CePt2In7 (space group I4/mmm), (001) surface / ML-r2SCAN meta-GGA / surface energy γ: 1.0 J m⁻²
amorphous silicon-tellurium-selenium (29 at.% Si, 60 at.% Te and 11 at.% Se) / ML-r²SCAN+rVV10 (remark: a learned potential made the glass) / gravimetric density: 4.4 g/cm^3
SrEr2ZrTe5O17 (space group P312), Co-on-Zr substitution / ML-DD-RSH-CAM (remark: further charges may be stable; 4f levels left out) / (0/−) CTL above the VBM: 1.3 eV
BaPdTe (space group I41md), Sb-on-Te substitution, optimal growth conditions for forming the defect / ML-r²SCAN+rVV10 with HSE06 band edges (remark: further charges may be stable) / formation energy for E_F in the middle of the band gap: 0.4 eV